# Neural-network predictions for possibly hypothetical materials (not simulated directly)

Calculations on orthorhombic K₃CO₃F (Iba2) with ML-r2SCAN (remark: without LO-TO splitting) yield a highest Γ-point phonon frequency of 1466 1/cm.
Calculations on the Pd(111)/1L InSe junction with ML-r2SCAN+rVV10 with HSE06 band edges (remark: this method failed a lab check) yield a Schottky barrier Φn of 0.7 eV.